Machine-learning estimates for possibly hypothetical materials (not calculations).

compound & symmetry & system & method & isotopically pure lattice thermal conductivity [W/(m K)] \\
\hline
BaPbFeNbO6 & Aem2, No. 39 & at 300 K & ML-r2SCAN+U+rVV10 & 2.65 \\